Surrogate-model predictions

Cu on Al's site next to Si on O's site in α-Al2O3 (R-3c) was studied in surrogate HSE06 hybrid DFT (remark: shallow levels aren't counted), where its (1−/2−) level relative to the valence band maximum equals 4.65 eV. Cr migration by the interstitial mechanism in InP (F-43m) (zinc-blende, charge +3) was studied in ML-estimated r2SCAN meta-GGA, where its migration barrier equals 1.45 eV. The Cl-Na pair (Cl_i–Na_i) in Si was studied in ML-predicted HSE06 hybrid DFT, where its pair binding energy for neutral defects (positive = bound) equals 0.6 eV. Within ML-HSE06 hybrid DFT, the Ag-Be pair (Ag_Ga–Be_i) in GaAs is found to have a pair binding energy for Ag_Ga[2−] + Be_i[2+] ⇌ (Ag_Ga-Be_i)[0] (positive = bound) of 1.78 eV.